SrCa(CO3)2 (Pmc2_1, #26), substitutional N on the O site (N_O) by ML-DFT-HSE06 (remark: further charges may be stable) → (0/-1) defect level above the top of the valence band 2.80 eV
Se2O5 (P2_1, #4), Se vacancy (V_Se) by ML-DFT-HSE06 (remark: further charges may be stable) → (0/-1) defect level above the top of the valence band 2.62 eV
ordered Ge0.0625Si0.9375S2 (C2/m, #12), substitutional Sn on the Ge site (Sn_Ge) by ML-r2SCAN+rVV10 with HSE06 band edges (remark: further charges may be stable) → (0/-1) defect level above the top of the valence band 2.40 eV
Ba2Sn (Pnma, #62), substitutional Bi on the Sn site (Bi_Sn) by ML-r2SCAN with HSE06 band edges (remark: further charges may be stable) → (0/-1) defect level above the top of the valence band 0.50 eV
CaScInTeSe6 (C2), Ca on Sc's site by ML-r2SCAN+rVV10 with HSE06 band edges (remark: further charges may be stable) → (0/-1) defect level above the top of the valence band 0.07 eV
PbO (P4/nmm, #129), substitutional Co on the Pb site (Co_Pb) by ML-DD-RSH-CAM (remark: further charges may be stable) → (0/-1) defect level above the top of the valence band 2.64 eV
Sr8O7(O2) (Immm, #71), O vacancy (V_O) by ML-r2SCAN with HSE06 band edges (remark: further charges may be stable) → (0/-1) defect level above the top of the valence band 4.28 eV
BaGeSi3O9 (P-6c2, #188), substitutional As on the O site (As_O) by ML-DFT-HSE06 (remark: further charges may be stable) → (0/-1) defect level above the top of the valence band 3.39 eV
Mg7Zn7SiPt7O30 (Pm, #6), substitutional N on the O site (N_O) by ML-DFT-HSE06 (remark: further charges may be stable) → (0/-1) defect level above the top of the valence band 1.40 eV
SrIrTlH6 (F-43m), H vacancy by ML-DFT-HSE06 (remark: further charges may be stable) → (0/-1) defect level above the top of the valence band 2.02 eV
ordered Hf0.875Ti0.125O2 (P1, #1), substitutional Al on the Ti site (Al_Ti) by ML-DD-RSH-CAM (remark: further charges may be stable) → (0/-1) defect level above the top of the valence band 1.88 eV
Sc2(SeO3)2(SeO4) (P21/c), Sb on O's site by ML-r2SCAN with HSE06 band edges (remark: further charges may be stable) → (0/-1) defect level above the top of the valence band 3.41 eV
Hf9Te2W3Se6S16 (P1, #1), antisite Te on the W sublattice (Te_W) by ML-r2SCAN+rVV10 with HSE06 band edges (remark: further charges may be stable) → (0/-1) defect level above the top of the valence band 0.82 eV
CdGeAs2 (I-42d, #122), substitutional Sb on the Ge site (Sb_Ge) by ML-DFT-HSE06 (remark: further charges may be stable) → (0/-1) defect level above the top of the valence band 0.86 eV
GaAs (P63mc), Ge on As's site by ML-r2SCAN with HSE06 band edges (remark: further charges may be stable) → (0/-1) defect level above the top of the valence band 0.03 eV
Ag2PO3F (C2/c, #15), antisite O on the F sublattice (O_F) by ML-DFT-HSE06 (remark: further charges may be stable) → (0/-1) defect level above the top of the valence band 0.79 eV
La3ZnAlS7 (P6_3, #173), substitutional Ni on the Zn site (Ni_Zn) by ML-DFT-HSE06 (remark: further charges may be stable) → (0/-1) defect level above the top of the valence band 2.26 eV
Cu3Ga3Te4Se2 (C2), N on Se's site by ML-r2SCAN+rVV10 with HSE06 band edges (remark: further charges may be stable) → (0/-1) defect level above the top of the valence band 0.02 eV
In2SiSe (I-42d, #122), antisite Si on the In sublattice (Si_In) by ML-DFT-HSE06 (remark: further charges may be stable) → (0/-1) defect level above the top of the valence band 1.31 eV
AgBi2AsS5 (Cmc2_1, #36), antisite As on the Bi sublattice (As_Bi) by ML-r2SCAN with HSE06 band edges (remark: further charges may be stable) → (0/-1) defect level above the top of the valence band 1.08 eV
LiBe7P5 (Cm, #8), antisite P on the Li sublattice (P_Li) by ML-r2SCAN with HSE06 band edges (remark: further charges may be stable) → (0/-1) defect level above the top of the valence band 1.20 eV
FrTbS4 (P4/nbm), N on S's site by ML-DD-RSH-CAM (remark: further charges may be stable; 4f levels left out) → (0/-1) defect level above the top of the valence band 1.11 eV
Be2Ge2As3P (P-1), Be on Ge's site by ML-r2SCAN with HSE06 band edges (remark: further charges may be stable) → (0/-1) defect level above the top of the valence band 0.02 eV
Th3Pt4Sb4 (P-43m, #215), substitutional Ge on the Sb site (Ge_Sb) by ML-r2SCAN with HSE06 band edges (remark: further charges may be stable) → (0/-1) defect level above the top of the valence band 0.02 eV
MnO2 (P21/c), Er on Mn's site by ML-DFT-HSE06 (remark: further charges may be stable; 4f levels left out) → (0/-1) defect level above the top of the valence band 0.37 eV
TmSc3O6 (Ibca), Sc on Tm's site by ML-r2SCAN with HSE06 band edges (remark: further charges may be stable; 4f levels left out) → (0/-1) defect level above the top of the valence band 5.27 eV
Mg2TaN3 (C2/c, #15), interstitial Ta (Ta_i) by ML-r2SCAN with HSE06 band edges (remark: further charges may be stable) → (0/-1) defect level above the top of the valence band 2.62 eV
LaBi3Te6 (R3m, #160), substitutional Sb on the Te site (Sb_Te) by ML-r2SCAN+rVV10 with HSE06 band edges (remark: further charges may be stable) → (0/-1) defect level above the top of the valence band 0.00 eV
BaTiO3 (P4mm), interstitial H by ML-DFT-HSE06 (remark: further charges may be stable) → (0/-1) defect level above the top of the valence band 3.65 eV
Sr3P6O6N8 (P1, #1), substitutional Pt on the Sr site (Pt_Sr) by ML-DFT-HSE06 (remark: further charges may be stable) → (0/-1) defect level above the top of the valence band 2.53 eV
In2O3 (R-3c), Mg on In's site by ML-DD-RSH-CAM (remark: further charges may be stable) → (0/-1) defect level above the top of the valence band 1.72 eV
Zn3BeO4 (P-43m), Zn on O's site by ML-DD-RSH-CAM (remark: further charges may be stable) → (0/-1) defect level above the top of the valence band 4.79 eV